Estimated by a model fitted to DFT

1. tetragonal ZrO2 (P4_2/nmc), interstitial Cu (Cu_i) diffusion, charge state 0: estimated r²SCAN migration barrier 1.42 eV
2. polar orthorhombic HfO2 (Pca2_1), interstitial W (W_i) diffusion, charge state +1: ML-HSE migration barrier 2.6 eV